# Estimates from a network trained on simulations for real and hypothetical materials (not simulated directly)

We ran ML-r²SCAN on Ba3RhGa3 [No. 12] and found that its plasma frequency is 2.32 eV.